Formula & Space group & Case & Functional & Result \\
\hline
Sr$_3$IBr$_5$ & Cmmm & - & ML-r2SCAN+rVV10 & predicted volumetric deformation potential of the energy gap -0.01 eV \\
LaLiOSe & P4/nmm & T = 300 K & ML-DFT (r2SCAN) & median lifetime of heat-carrying phonons 9.7 ps \\
Li$_3$(TeSe$_3$)(SeH) & C2/c & - & ML-r2SCAN+rVV10 & pressure coefficient of the band gap dE_g/dP -94 meV/GPa \\
intermetallic Y$_2$Au$_3$Zn$_6$ & Pmm2 & - & ML-DFT (r2SCAN) & ε″ (interband, 0.75 eV) 68 \\
La$_2$CoAl$_4$Si$_2$ (lanthanum cobalt aluminum silicide) & I4/mmm & - & ML-DFT (r2SCAN) & absolute value of the spin polarization at E$_F$ 3.6 % \\
B$_5$Cl$_{11}$ & P2$_1$/c & - & ML-hybrid DFT (HSE06) & predicted minimum vertical gap between the valence and conduction bands 5.79 eV \\
Ag3Ca & C2/m & - & ML-DFT (r2SCAN) & reflectance at 550 nm 77.2 % \\
intermetallic CaLaZnAu & Amm2 & - & ML-DFT (r2SCAN) & E 40.3 GPa \\
HfMnSb (hafnium manganese antimonide) & F$\bar{4}$3m & - & ML-DFT (r2SCAN) & vibrational free energy F$_{vib}$ at T = 298 K -30 meV atom⁻¹ \\
NiICl & Fdd2 & - & ML-r2SCAN+U+rVV10 & logarithmic derivative of the magnetic moment with respect to volume 0.06 \\
SrY2BeO5 & Pna21 & - & ML-DFT (r2SCAN) & cohesive energy per atom 6.58 eV/atom \\
Rb$_3$CuI$_2$ (rubidium copper iodide) & Immm & - & ML-r2SCAN+rVV10 & predicted minimum vertical gap between the valence and conduction bands 2.34 eV \\
BiSiTeO$_6$ & P$\bar{3}$1c & - & ML-DFT (r2SCAN) & predicted band gap with SOC 0.02 eV \\
Fe$_2$CrO$_5$ (iron chromium oxide) & C2/c & T = 300 K & ML-r2SCAN+U & lattice thermal conductivity κ$_L$ for 100 nm grains 5.1 W m-1 K-1 \\
BaScSn$_2$SbAu$_8$ & R$\bar{3}$m & - & ML-DFT (r2SCAN) & Fermi-level DOS including spin-orbit effects 0.362 per eV per atom \\
Cs4(NH2)2S & P4/mbm & - & ML-r2SCAN+rVV10 shifted to the HSE06 gap & photon energy hν at the 10 per micron onset of direct absorption 4.04 eV \\